Task: estimate the ML-r2SCAN+rVV10 result for amorphous Al58Hf42 oxide (remark: a learned potential made the glass).
Answer: material density 6.36 g/cm^3

Q: What does ML-r2SCAN with HSE06 band edges give for an Al_{Be} center in BeCN2 in I-4m2, No. 119 (remark: further charges may be stable)?
A: The charge-state transition level (0/+) referenced to the VBM is 3.12 eV.

Task: estimate the ML-r²SCAN result for MgBeSiO4 in Pnma, No. 62.
Answer: predicted energy gap 6.49 eV

Task: estimate the ML-r²SCAN result for Zn2Ni3Hg10Pd15Rh10 in P-6, No. 174.
Answer: formation energy -0.06 eV atom⁻¹

Q: What does ML-r²SCAN give for the (110) surface of Li2PO2N in Cmc21?
A: The γ_surf is 0.77 J/m².

Task: estimate the ML-r2SCAN+rVV10 result for Ca4Te3Cl2 in Pmmm, No. 47.
Answer: hole effective mass 0.61 m_0

Q: What does ML-r2SCAN+rVV10 give for Cr (110) on a LiGaO2 (100) (β-NaFeO2 type) substrate (remark: this method failed a lab check)?
A: The interfacial cleavage energy is 2.43 J/m².

Q: What does ML-r²SCAN give for CdSc4Zr(SbO4)6 in Cm, No. 8?
A: The predicted energy gap is 2.57 eV.

Q: What does ML-r2SCAN+rVV10 give for amorphous As44Ge30In26 (remark: a learned potential made the glass)?
A: The ΔE_form is -0.10 eV atom⁻¹.

Q: What does ML-r2SCAN+rVV10 give for RbLi2SbS4 in I-42m, No. 121 (300 K)?
A: The lattice thermal conductivity κ_l in the absence of isotopic disorder is 1.82 W/(m K).

Task: estimate the ML-r2SCAN+rVV10 result for a neutral V_{Cd} center in Ag2CdSiTe4 in I-42m, No. 121 (at the Cd-rich extreme).
Answer: formation energy E_f 1.58 eV

Q: What does ML-r²SCAN give for Sc10In3Bi3(21-30) surface in P-62m, No. 189?
A: The E_vac − E_F is 3.98 eV.

Task: estimate the ML-r²SCAN result for MnWPt6 in P-6m2, No. 187.
Answer: shear modulus of elasticity 90 GPa

Task: estimate the ML-r2SCAN+rVV10 result for Ce15U5Tl15Se24S16 in R-3m, No. 166.
Answer: CBM effective mass 9.4 m_0

Q: What does ML-r2SCAN+rVV10 with HSE06 band edges give for a film of hexagonal close-packed Lu (0001) on orthorhombic perovskite GdGaO3 (100) (remark: this method failed a lab check; 4f levels left out)?
A: The E_c − E_F at the interface is 1.43 eV.

Task: estimate the ML-r2SCAN, with HSE06's ε∞ result for Ca8O21 in P1, No. 1.
Answer: static dielectric constant κ 9.4

Q: What does ML-r2SCAN+U give for a neutral V_{O} center in CaAuO2 in Cmce, No. 64 (at the O-rich extreme)?
A: The formation energy E_f is 2.10 eV.

Task: estimate the ML-PBEsol result for Y14Zr5Sc4N23 in R3m.
Answer: bulk modulus 192 GPa

Task: estimate the ML-r²SCAN result for UTiZr2N4 in R3m, No. 160.
Answer: shear modulus of elasticity 137 GPa

Q: What does ML-r²SCAN give for VRh6Sb in P4/mmm, No. 123?
A: The unscreened plasma frequency is 4.28 eV.

Task: estimate the ML-r²SCAN result for HfSi3(100) surface in Imm2, No. 44.
Answer: energy of fluorine adsorption with the regularized-restored SCAN (r²SCAN) functional -1.94 eV

Q: What does ML-PBEsol give for Mn12RuSn3 in Im-3m, No. 229?
A: The shear modulus of elasticity is 80 GPa.

Task: estimate the ML-r²SCAN result for NaUO2(AsO4) in P-1, No. 2.
Answer: CBM effective mass 35 m_0

Task: estimate the ML-r2SCAN with HSE06's shift result for glassy LaSiTe (atomic ratio La:Si:Te = 63:20:17) (remark: a learned potential made the glass; this method failed a lab check).
Answer: predicted E_g (Tauc) 2.23 eV